Predictions of a model fitted to DFT for possibly hypothetical materials (not calculations)

We ran ML-r2SCAN on melt-quenched amorphous SiYTiOx (Si:Y:Ti = 78:17:5) (remark: a learned potential made the glass) and found that its formation energy per atom is -3.07 eV atom⁻¹.